Rough figures, taken from calculations and perturbed at random

Crystal	System	Theory	Fixed-charge binding energy for Si_Hf(+1) + Zr_Hf(0) → Si_Hf–Zr_Hf(+1) [eV]
polar orthorhombic HfO2	one Si atom in place of a host Hf atom paired with Zr substituting for Hf at nearest-neighbour distance	approximate HSE06	-0.02